Approximate values from a learned model (not first-principles results).

With ML-r2SCAN+rVV10 and HSE06, we obtain for C6H4Cl2N2CoS [Pmma] a total IR intensity of 1507 km/mol. With ML-r2SCAN+U and HSE06, we obtain for MnGe(BSe3)2 [R-3] a total IR intensity of 3490 km/mol. With ML-r2SCAN+rVV10 and r2SCAN, we obtain for WAs2S2 [Pc, no. 7] a total IR intensity of 257 km/mol. With ML-r2SCAN+U and PBEsol+U, we obtain for Rb2Pd3PuS6 [Fmmm] a total IR intensity of 1574 km/mol. Calculations on Rb4MnGeRh2O7 [P-1, no. 2] with ML-r2SCAN+U+rVV10 and HSE06 yield a total IR intensity of 6625 km/mol. With ML-DFT (r2SCAN), we obtain for Ca4Si2O7(OH)2 [Cmc21, no. 36] a total IR intensity of 11562 km/mol. Calculations on K3NaCr2O8 [P-3m1] with ML-DFT (r2SCAN) yield a total IR intensity of 5439 km/mol. With ML-DFT (r2SCAN), we obtain for SrMgZnAsP [Cmc21, no. 36] a total IR intensity of 2006 km/mol. Calculations on Mn4CoAgBr6F6 [Cmcm, no. 63] with ML-r2SCAN+U and HSE06 yield a total IR intensity of 3510 km/mol. Calculations on BaGd2PdO5 [P4/mbm, no. 127] with ML-r2SCAN and HSE06 yield a total IR intensity of 7369 km/mol. Calculations on Ca2Mn2OTe3 [P21, no. 4] with ML-r2SCAN and PBEsol+U yield a total IR intensity of 3281 km/mol. Calculations on Sc2Ga2B4S3O9 [C2, no. 5] with ML-r2SCAN+rVV10 and r2SCAN yield a total IR intensity of 18746 km/mol. With ML-DFT (r2SCAN), we obtain for Ca2HfTiSn2O9 [P4mm, no. 99] a total IR intensity of 17812 km/mol. With ML-r2SCAN and HSE06, we obtain for PdAuF6 [P-1, no. 2] a total IR intensity of 2055 km/mol. With ML-DFT (r2SCAN), we obtain for KNaTaOF5 [P4/nmm, no. 129] a total IR intensity of 2115 km/mol. Calculations on NdBiO3 [Pnma, no. 62] with ML-DFT (r2SCAN) yield a total IR intensity of 4703 km/mol.